crystal & space group & theory & remark & result \\
\hline
Sr2MgGe2Au11 & C2/m, No. 12 & ML-r²SCAN & - & plasma frequency 4.21 eV \\
MoSSe monolayer (Se side down) contacted by In(001) & - & ML-r2SCAN+rVV10 with HSE06 band edges & this method failed a lab check & φBn 0.67 eV \\